A fitted model's guesses:

Calculations on NbSi4NiGe4Se2 (space group Cmc2_1) with ML-vdW-DF3-opt2 yield a formation energy of -0.20 eV/atom.
Calculations on TiCoNiGa (space group F-43m) with ML-r2SCAN yield a plasma frequency of 2.46 eV.
Calculations on Zn_F in scheelite-type CaZnF4 with ML-HSE06 (remark: further charges may be stable) yield a transition level above valence band (0/-1) of 6.25 eV.
With ML-r2SCAN+U, we obtain for CaCs6Mn5O18 (space group P21) a bulk modulus of 26.4 GPa.
Calculations on the InxGa1−xAs (x = 0.375)/In0.1875Al0.8125As0.4375P0.5625 interface, strained to Si0.125Ge0.875 (110) with ML-HSE06 with spin–orbit coupling (remark: this method failed a lab check) yield a hole barrier from the first layer into the second of 0.89 eV.
Calculations on a dilute Ti solute in Ir (space group Fm-3m) with ML-r2SCAN yield a heat of solution from its element of -2.86 eV.
Calculations on a-TeO2-Bi2O3-GeO2 (29.9 mol% Bi2O3 and 10.4 mol% GeO2, balance TeO2) with ML-r2SCAN with HSE06's shift (remark: a learned potential made the glass; this method failed a lab check) yield an estimated Tauc gap of 3.56 eV.
Calculations on a-Al2O3-SiO2-B2O3 (33.3 mol% SiO2 and 14.2 mol% B2O3, balance Al2O3) with ML-r2SCAN with HSE06's shift (remark: a learned potential made the glass; this method failed a lab check) yield an estimated Tauc gap of 6.21 eV.
Calculations on Sr on Rb's site in Rb2Mg3GeP4 (space group C222) (in the growth that favours it most) with ML-r2SCAN+rVV10 with HSE06 band edges (remark: further charges may be stable) yield a formation energy with Fermi level in mid gap of 0.56 eV.
With ML-r2SCAN with HSE06's shift, we obtain for amorphous Zr46Y20La19Ta15 oxide (remark: a learned potential made the glass; this method failed a lab check) an estimated Tauc gap of 5.08 eV.
Calculations on Sr15Sn2Te3Se26 (space group P4_322) with ML-r2SCAN+rVV10 yield a shear modulus of 19.9 GPa.
Calculations on Mg6SbAs3 (space group Ia-3) with ML-r2SCAN yield a shear modulus of 27.3 GPa.